Estimates for ideal, clean interfaces

ML-r²SCAN+rVV10 run on cubic RuAl(100) on a cubic SiC2N4(100) substrate (remark: this method failed a lab check: work of separation) finished: work of separation = 2.7 J/m²
ML-r²SCAN+rVV10 run on Sr(111) on top of Nb2C(01−12) (anti-CdI2 structure) (remark: this method has passed no lab check, and failed one on pairs that react) finished: work of separation = 1.8 J/m²
ML-r²SCAN+rVV10 run on cubic BAs(111)A on a rhombohedral NaLuS2(0001) substrate finished: work of separation = 0.3 J/m²
ML-r²SCAN+rVV10 run on rhombohedral Ni3Se2(10-11) on an orthorhombic Pd3S(111) substrate finished: work of separation = 1.8 J/m²
ML-r²SCAN+rVV10 run on tetragonal NbAs(001) on a rhombohedral ZnSnF6(11-20) substrate (remark: this method failed a lab check: work of separation) finished: work of separation = 1.9 J/m²
ML-r²SCAN+rVV10 run on tetragonal TaRu(101) on a face-centered cubic Pd(100) substrate finished: work of separation = 4.9 J/m²
ML-r²SCAN+rVV10 run on orthorhombic Ba3P4(010) on an orthorhombic K2S3(110) substrate finished: work of separation = 0.6 J/m²
ML-r²SCAN+rVV10 run on rhombohedral ZnSnF6(01-12) on a HfO2(011) (Pbca) substrate finished: work of separation = 0.9 J/m²
ML-r²SCAN+rVV10 run on B32 LiGa(100) on a face-centered cubic Ac(110) substrate finished: work of separation = 1.5 J/m²
ML-r²SCAN+rVV10 run on cubic Cu3Au(100) on a cubic Ca(100) substrate finished: work of separation = 2.2 J/m²
ML-r²SCAN+rVV10 run on face-centered cubic Th(100) on a body-centered cubic W(110) substrate finished: work of separation = 3.6 J/m²
ML-r²SCAN+rVV10 run on tetragonal YSi2(103) on a tetragonal NbAs(103) substrate finished: work of separation = 1.5 J/m²
ML-r²SCAN+rVV10 run on orthorhombic ScSi(010) on a monoclinic MoTe2(001) substrate finished: work of separation = 1.1 J/m²
ML-r²SCAN+rVV10 run on Pt3Sn(111) on top of C-terminated W2C(110) (ζ-Fe2N structure) (remark: this method has passed no lab check, and failed one on pairs that react) finished: work of separation = 2.9 J/m²
ML-r²SCAN+rVV10 run on P-31c Ti3O(10-10) on P63mc CdBr2(0001) [4H polytype] (remark: this method failed a lab check: work of separation) finished: work of separation = 1.2 J/m²
ML-r²SCAN+rVV10 run on cubic HfRu(100) on a cubic MnS(100) substrate (remark: this method failed a lab check: work of separation) finished: work of separation = 2.6 J/m²
ML-r²SCAN+rVV10 run on hexagonal NiSb(10-10) on a tetragonal MoSi2(001) substrate finished: work of separation = 1.4 J/m²
ML-r²SCAN+rVV10 run on cubic BaMoO3(111) on an antifluorite Na2O(111) substrate (remark: this method failed a lab check: work of separation) finished: work of separation = 0.8 J/m²
ML-r²SCAN+rVV10 run on tetragonal NbAs(001) on a hexagonal Nb2GaC(0001) substrate finished: work of separation = 4.6 J/m²
ML-r²SCAN+rVV10 run on tetragonal ZrAl3(101) on a NaCl-type InTe(110) substrate finished: work of separation = 1.6 J/m²
ML-r²SCAN+rVV10 run on R-3 MgTiO3(01-12) on Pnnm FeP2(010) finished: work of separation = 1.3 J/m²
ML-r²SCAN+rVV10 run on Ag(001) on top of Sr-terminated SrVO3(001) (cubic perovskite structure) (remark: this method has passed no lab check, and failed one on pairs that react) finished: work of separation = 0.9 J/m²
ML-r²SCAN+rVV10 run on rhombohedral PdCoO2(01-15) on a hexagonal CdSe(11-20) substrate (remark: this method failed a lab check: work of separation) finished: work of separation = 1.3 J/m²
ML-r²SCAN+rVV10 run on cubic TaC(100) on a chalcopyrite CuAlTe2(001) substrate (remark: this method failed a lab check: work of separation) finished: work of separation = 0.6 J/m²